At the ML-r2SCAN+rVV10 with HSE06 band edges level, R-3 CaSnF6(01-12) on P21/c La2Si2O7(011) shows a VBM of CaSnF6 relative to La2Si2O7 of -4.28 eV.